CrCoPd5O14 (C2/m) was studied in ML-DFT-r2SCAN, where its estimated band gap equals 0.29 eV. Within ML-r2SCAN+rVV10, Ba₂CaUO₆ (Fm3̄m) is found to have an enthalpy of formation of -3.40 eV per atom.